Sc<sub>8</sub>N<sub>7</sub> (space group Fm-3m, no. 225) / ML-DFT (r2SCAN) / ω<sub>p</sub> 2.88 eV